Estimates, from a fitted model

ML-estimated band gap [eV]
Tl2GaAgGeTe5: 0.54
BO3Tl: 2.82
SnO1.88Se0.12: 3.24
Y2Cr0.96Mn0.04O6: 2.20
Pb0.7Ba0.3Br2: 3.75
BaSiAg2Te4: 1.30
CuK2Rh3S6: 1.09
BH2: 7.71
SnS1.91Se0.09: 2.08
RhSbSe: 0.74
Ca2Na2O12S3: 7.48
BaO8P3: 7.65
Cu2ZnSn0.32Ge0.68S4: 1.90
Cd4Ga5KS12: 2.94
As2O6SnTl2: 2.93
B12O0.4S0.6: 2.58